| formula | space group | case | method | solution energy relative to the elemental solute [eV] |
|---|---|---|---|---|
| Ti | P63/mmc | dilute Sm solute | ML-r2SCAN meta-GGA | 1.54 |
| bcc tungsten | - | dilute-limit Ga incorporation | ML-r2SCAN meta-GGA | 0.75 |
| fcc copper | - | dilute-limit Ni incorporation | ML-r2SCAN meta-GGA | 0.08 |
| Ni (nickel) | P6_3/mmc | dilute-limit Ru incorporation | ML-r2SCAN meta-GGA | 0.45 |